A machine-learned model estimated all of the following values to approximate the stated functional; they are not calculations or measurements. Some random noise has been added.

The surrogate HSE06 prediction for the binding energy (separated minus paired, all defects neutral) of one In atom in place of a host Si atom with the P-on-O substitution as its nearest neighbour in ZrSiO4 is 2.7 eV.
At the surrogate HSE06 level, the pair binding strength (energy by which the neutral pair lies below its separate neutral constituents) for substitutional As on the N site paired with one vanadium atom in an interstitial position at nearest-neighbour distance in GaN (P63mc) is about 0.7 eV.
The table lists the surrogate HSE06 pair stabilization energy (energy saved by combining two neutral defects into a neutral complex) for Ca occupying one Ga site directly beside a single Cd atom replacing Ga in wurtzite GaN as about 0.7 eV.
For Ge occupying one Al site as a nearest neighbour of a vacancy on the As sublattice in AlAs, surrogate HSE06 gives the binding energy (energy released when two neutral defects form a neutral pair) as 0.9 eV.
Surrogate HSE06 | F substituting for O and one Mg atom in place of a host Ti atom on neighbouring sites in rutile TiO2 | neutral-state binding energy | 3.8 eV
Surrogate HSE06 puts the binding energy (energy released when two neutral defects form a neutral pair) for one Te atom in place of a host O atom as a nearest neighbour of the C-on-O substitution in Si2N2O at 0.8 eV.
Method: surrogate HSE06; property: pair binding energy (energy of the isolated neutral defects minus that of the neutral pair); structure: a defect pair in cubic BN with Pd occupying one B site next to the O_i defect; value: 1.81 eV.
The neutral binding energy (referenced to the two isolated neutral defects, positive if pairing is favoured) obtained with surrogate HSE06 for Sb occupying one Si site adjacent to a single Nb atom replacing Si in Si3N4 is about 0.9 eV.
The surrogate HSE06 prediction for the pairing energy (isolated neutral defects minus neutral pair, positive if bound) of the nearest-neighbour configuration of F occupying one S site and the Li adatom in monolayer MoS2 is 1.43 eV.
We consider a defect pair in SiC (P63mc) with a single Sr atom replacing Si next to an extra Li atom between lattice sites, for which the surrogate HSE06 neutral binding energy (referenced to the two isolated neutral defects, positive if pairing is favoured) is 2.6 eV.
In surrogate HSE06, the defect-pair binding energy associated with a pair of adjacent defects in rutile GeO2 comprising a single P atom replacing O and H occupying one O site (remark: all defects neutral) is 0.2 eV.
The defect-pair binding energy (all species neutral, positive for attraction) that surrogate HSE06 assigns to the nearest-neighbour pair of Cl occupying one Te site and a single W atom replacing Zn in ZnTe (F-43m) is 0.2 eV.
In surrogate HSE06, the defect binding energy (pair and separate parts all uncharged, positive means bound) associated with a pair of adjacent defects in BN (P63/mmc) comprising interstitial Zr and a single Zr interstitial is 2.1 eV.
The pair binding energy (neutral charge states, negative if unbound) that surrogate HSE06 assigns to polar orthorhombic HfO2 containing Co occupying one Hf site and Na at an interstitial site as nearest neighbours is 5.7 eV.
Within surrogate HSE06, the association energy (energy released on pairing, with all species neutral) for the first-neighbour pair formed by Li occupying one W site and H on the S sublattice in WS2 (P63/mmc) comes to about 1.5 eV.
The surrogate HSE06 functional places the pair binding energy (energy of the isolated neutral defects minus that of the neutral pair) for tetragonal SrTiO3 containing an interstitial O atom and one W atom in an interstitial position as nearest neighbours at 4.0 eV.
